Q: What does ML-r2SCAN meta-GGA give for In$_2$ZrGe (P4/mmm, tetragonal)?
A: The sunlight absorbed by an opaque piece is 32.6 %.